Estimates, from a fitted model

Table. ML-estimated thermal conductivity [W/m·K].
Ca3Ga2O6, 4.4
CsCeTe2, 0.9
CsAg5S3, 0.23
CaNd0.3Y1.7S4, 1.7
KLaZr2O6, 3.0
CaScMnS3F, 2.2
monoclinic MgP2Se4 (C2/m, No. 12), 2.9
NiTi2O5, 3.9
Mg2Ge0.8C0.2, 4.3
Cu0.68Ag0.3Ga0.9Cr0.1Te2, 1.9
Bi4Cl2O5, 1.1
VIr0.02Co0.98P, 9
Zr0.4Ti0.6O2, 3.6
Ag9CeS6, 0.33